Estimates, from a fitted model

ML-estimated static relative permittivity
Li3BN1.8O0.2: 14.4
Li0.525Na0.175CuO2: 14.1
PBr2.91Cl0.09O: 4.85
Ba2CuAs2O8: 7.9
TeO8V2 [C2/m]: 15.0
TaTiGaTe6: 24.9
AsKO4Zn: 6.8
trisodium vanadate: 6.9
ZrAs2H6O10: 7.4
Cr12EuO19: 14.2
Li3NbAl0.0752Sc0.0008O4.115: 16.5